- Pd2AlTi3Te9 (Cmmm, No. 65), Pd/Al site exchange, charge: 0: ML-r2SCAN+U energy to exchange two nearby atoms 1.0 eV
- ZnIn3AsSe4 (R3m, No. 160), Zn/Se site exchange, charge: 0: ML-r2SCAN+rVV10 energy to exchange two nearby atoms 2.8 eV
- Ti2GaN (P63/mmc), Ga and Ti on each other's sites, charge: 0: ML-DFT-r2SCAN energy to exchange two nearby atoms 4.0 eV
- LLF (LiLuF4) (Pnma, No. 62), Li/Lu site exchange, charge: 0: ML-DFT-r2SCAN energy to exchange two nearby atoms 1.8 eV
- Ca2AgSn2 (Cm), Ag and Sn on each other's sites, charge: 0: ML-DFT-r2SCAN energy to exchange two nearby atoms 0.5 eV
- Ca6Mn23Sb (Fm-3m, No. 225), Ca/Mn site exchange, charge: 0: ML-DFT-r2SCAN energy to exchange two nearby atoms 1.3 eV
- Y4Pd2Ga5 (P2/m, No. 10), Pd/Y site exchange, charge: 0: ML-DFT-r2SCAN energy to exchange two nearby atoms 2.1 eV
- Ti4C2S (Cmcm), C and Ti on each other's sites, charge: 0: ML-DFT-r2SCAN energy to exchange two nearby atoms 9.9 eV
- HoSc6Cu5Hg2Os (P6/mmm, No. 191), Ho/Hg site exchange, charge: 0: ML-DFT-r2SCAN energy to exchange two nearby atoms 1.6 eV
- iron ditelluride (FeTe2) (Pnnm, No. 58), Fe/Te site exchange, charge: 0: ML-r2SCAN+rVV10 energy to exchange two nearby atoms 4.6 eV
- lanthanum tantalum oxynitride (LaTaON2) (Pmc21, No. 26), Ta/N site exchange, charge: 0: ML-DFT-r2SCAN energy to exchange two nearby atoms 9.0 eV
- ZnPd5P (P4/mmm, No. 123), Zn/Pd site exchange, charge: 0: ML-DFT-r2SCAN energy to exchange two nearby atoms 1.3 eV
- lanthanum disilicide (LaSi2) (P6/mmm, No. 191), Si/La site exchange, charge: 0: ML-DFT-r2SCAN energy to exchange two nearby atoms 4.7 eV
- Mg4CuIn (C2/c, No. 15), In/Cu site exchange, charge: 0: ML-DFT-r2SCAN energy to exchange two nearby atoms 0.5 eV
- B7GaAs8 (F-43m, No. 216), Ga/B site exchange, charge: 0: ML-r2SCAN+rVV10 energy to exchange two nearby atoms 0.5 eV
- Bi2GeSe4 (R-3m), Bi and Ge on each other's sites, charge: 0: ML-r2SCAN+rVV10 energy to exchange two nearby atoms 0.0 eV
- MgPtMnGa2 (P4/nmm), Pt and Mn on each other's sites, charge: 0: ML-DFT-r2SCAN energy to exchange two nearby atoms 0.7 eV
- Zr9Cr4Fe (P63/mmc, No. 194), Fe/Zr site exchange, charge: 0: ML-DFT-r2SCAN energy to exchange two nearby atoms 1.3 eV
- MoIr3 (P63/mmc), Ir and Mo on each other's sites, charge: 0: ML-DFT-r2SCAN energy to exchange two nearby atoms 1.6 eV
- TlPbAs3S6 (P-421m, No. 113), Pb/Tl site exchange, charge: 0: ML-r2SCAN+rVV10 energy to exchange two nearby atoms 0.4 eV
- Ca2Au6Ge (P-3m1), Au and Ca on each other's sites, charge: 0: ML-DFT-r2SCAN energy to exchange two nearby atoms 1.6 eV
- La5GeS4 (P42/nmc), La and S on each other's sites, charge: 0: ML-DFT-r2SCAN energy to exchange two nearby atoms 6.9 eV
- Ba4SiP4 (P42/nmc, No. 137), Ba/P site exchange, charge: 0: ML-DFT-r2SCAN energy to exchange two nearby atoms 4.3 eV
- Mn2Te3 (P63/mcm), Mn and Te on each other's sites, charge: 0: ML-r2SCAN+rVV10 energy to exchange two nearby atoms 3.4 eV